Surrogate-model predictions

estimated DFT-HSE06 gives a nearest-neighbor Ga_Si–Sc_Si pair in diamond cubic Si (#227) a complex binding energy for Fermi energy at the valence band edge (positive if bound) of 1.3 eV.

ML-estimated DFT-HSE06 gives a nearest-neighbor N_O–Se_O pair in monoclinic Ga2O3 a complex binding energy for neutral pair from neutral constituents (positive if bound) of 0.12 eV.

ML-predicted DFT-HSE06 gives a nearest-neighbor S_O–Sb_In pair in bixbyite In2O3 a complex binding energy for Fermi level at the host's own trapped hole's level (positive if bound) of -2.95 eV.

estimated DFT-HSE06 gives C on As's site next to La on Ga's site in zinc-blende GaAs (F-43m) a complex binding energy for neutral pair from neutral constituents (positive if bound) of 0.39 eV.

estimated DFT-HSE06 predicts that C on Hf's site next to Ti on Si's site in HfSiO4 (I41/amd) has a complex binding energy for C_Hf^2- + Ti_Si^0 ⇌ (C_Hf-Ti_Si)^2- (positive if bound) of 1.48 eV.

ML-estimated DFT-HSE06 predicts that a nearest-neighbor N_O–K_i pair in α-Al2O3 has a complex binding energy for N_O^- + K_i^- ⇌ (N_O-K_i)^2- (positive if bound) of 0.13 eV.

ML-estimated DFT-HSE06 predicts that N on O's site next to interstitial Ni in α-quartz GeO2 (P3121) has a complex binding energy for N_O^0 + Ni_i^0 ⇌ (N_O-Ni_i)^0 (positive if bound) of 1 eV.

surrogate DFT-HSE06 predicts that Ag on B's site next to Be on B's site in h-BN (P63/mmc) has a complex binding energy for Fermi energy at the conduction band edge (positive if bound) of -1.56 eV.